Properties predicted by machine learning for real and hypothetical materials (not calculations):

When tetragonal Ca2GeIn4S10 (#135) is calculated with ML-r²SCAN+rVV10, the 66 component of the elastic stiffness tensor in Voigt notation is 20.6 GPa.

We ran ML-DFT (r2SCAN) on orthorhombic ErPd2Ga (#62) and found that its 66 component of the elastic stiffness tensor in Voigt notation is 42.9 GPa.